Machine-learning estimates, not calculations

Within ML-predicted r²SCAN+rVV10, the CoAl (110)–Nb₂O₅ (110) interface (remark: this method failed a lab check: a work of adhesion's change between two substrates) is found to have an interface separation energy of 1.2 J m⁻².
Within ML-predicted r²SCAN+rVV10, the Ta (110)–TiB (210) interface (remark: this method has passed no lab check, and failed one on pairs that react) is found to have an interface separation energy of 4.7 J m⁻².
Within ML-predicted r²SCAN+rVV10, cubic RuAl (110) deposited on cubic SrCl₂ (111) (remark: this method failed a lab check: work of separation) is found to have a work of separation per unit area of 0.6 J m⁻².
Within ML-predicted r²SCAN+rVV10, hexagonal Zr (101̄0) deposited on monoclinic MoTe₂ (001) is found to have a work of separation per unit area of 1.8 J m⁻².
Within ML-predicted r²SCAN+rVV10, P63/mmc La(0001) on Im-3m W(111) is found to have a work of separation per unit area of 3.4 J m⁻².
Within ML-predicted r²SCAN+rVV10, cubic PrHg (111) deposited on cubic LaBi (100) is found to have a work of separation per unit area of 1.2 J m⁻².
Within ML-predicted r²SCAN+rVV10, rhombohedral PdCoO₂ (011̄2) deposited on hexagonal Ti₂InN (101̄0) is found to have a work of separation per unit area of 2.2 J m⁻².
Within ML-predicted r²SCAN+rVV10, cubic Ir₃Ge₇ (110) deposited on hexagonal Re (101̄0) is found to have a work of separation per unit area of 3.7 J m⁻².
orthorhombic HfSi (110) deposited on hexagonal Re (101̄1) was studied in ML-predicted r²SCAN+rVV10, where its work of separation per unit area equals 4.5 J m⁻².
Within ML-predicted r²SCAN+rVV10, Fd-3m LaRh2(111) on Cmcm BaPdS2(110) (remark: this method failed a lab check: work of separation) is found to have a work of separation per unit area of 1.7 J m⁻².
Within ML-predicted r²SCAN+rVV10, tetragonal ZnCN₂ (110) deposited on orthorhombic RuAs₂ (001) is found to have a work of separation per unit area of 0.9 J m⁻².
Within ML-predicted r²SCAN+rVV10, the Pt (001)–ScPO₄ (100) interface (remark: this method failed a lab check: a work of adhesion's change between two substrates) is found to have an interface separation energy of 0.8 J m⁻².
Fm-3m Cs2TeCl6(111) on Cmcm CaPtO3(010) was studied in ML-predicted r²SCAN+rVV10, where its work of separation per unit area equals 1.1 J m⁻².
Within ML-predicted r²SCAN+rVV10, Pnma CaTiO3(010) on Pna21 CdP2(110) is found to have a work of separation per unit area of 0.7 J m⁻².
Within ML-predicted r²SCAN+rVV10, trigonal Er₂O₂Se (0001) deposited on monoclinic MgV₂O₆ (001) is found to have a work of separation per unit area of 1 J m⁻².
rhombohedral Pt₃Te₄ (0001) deposited on monoclinic Cu₂SiS₃ (010) was studied in ML-predicted r²SCAN+rVV10 (remark: this method failed a lab check: work of separation), where its work of separation per unit area equals 0.3 J m⁻².
cubic Mo (100) deposited on SiO₂ (110) [I4̄2d] was studied in ML-predicted r²SCAN+rVV10 (remark: this method failed a lab check: work of separation), where its work of separation per unit area equals 2.3 J m⁻².
Within ML-predicted r²SCAN+rVV10, tetragonal Ta₃B₂ (100) deposited on tetragonal ZrAl₃ (001) is found to have a work of separation per unit area of 3.9 J m⁻².
the Tl (0001)–diamond-structured C (001) interface was studied in ML-predicted r²SCAN+rVV10 (remark: this method failed its lab check), where its interface separation energy equals 1.1 J m⁻².
Within ML-predicted r²SCAN+rVV10, monoclinic CuAl (101̄) deposited on hexagonal YCo₅ (101̄0) is found to have a work of separation per unit area of 4.6 J m⁻².
monoclinic MoO₂ (010) deposited on cubic SrTl (100) was studied in ML-predicted r²SCAN+rVV10, where its work of separation per unit area equals 2.2 J m⁻².
Within ML-predicted r²SCAN+rVV10, cubic GaSb (100) deposited on tetragonal Rb₂CaH₄ (001) is found to have a work of separation per unit area of 0.5 J m⁻².
Within ML-predicted r²SCAN+rVV10, cubic Ti₃AlN (100) deposited on tetragonal PrOI (001) (remark: this method failed a lab check: work of separation) is found to have a work of separation per unit area of 0.6 J m⁻².
Within ML-predicted r²SCAN+rVV10, hexagonal ZrB₂ (101̄1) deposited on cubic NbN (100) is found to have a work of separation per unit area of 2.7 J m⁻².
cubic NbRh₃ (100) deposited on cubic BaO (100) was studied in ML-predicted r²SCAN+rVV10 (remark: this method failed a lab check: work of separation), where its work of separation per unit area equals 2.4 J m⁻².
tetragonal Co₂B (101) deposited on hexagonal NbGe₂ (101̄0) was studied in ML-predicted r²SCAN+rVV10, where its work of separation per unit area equals 3.9 J m⁻².
Within ML-predicted r²SCAN+rVV10, P63/mmc Ta4AlC3(0001) on Pm-3m Cu3Au(100) is found to have a work of separation per unit area of 4.5 J m⁻².
cubic Ni₃Si (100) deposited on cubic Rh (111) was studied in ML-predicted r²SCAN+rVV10, where its work of separation per unit area equals 5.3 J m⁻².
Within ML-predicted r²SCAN+rVV10, hexagonal Ti₃AlC₂ (0001) deposited on cubic RuAl (111) is found to have a work of separation per unit area of 5.4 J m⁻².
Within ML-predicted r²SCAN+rVV10, cubic LaZn (110) deposited on orthorhombic Ag₃Sn (100) is found to have a work of separation per unit area of 1.9 J m⁻².
Within ML-predicted r²SCAN+rVV10, the Y (0001)–baddeleyite-structured HfO₂ (111) interface (remark: this method failed a lab check: a work of adhesion's change between two substrates) is found to have an interface separation energy of 2 J m⁻².
Within ML-predicted r²SCAN+rVV10, hexagonal TaB₂ (101̄2) deposited on hexagonal MgB₂ (101̄1) is found to have a work of separation per unit area of 3.3 J m⁻².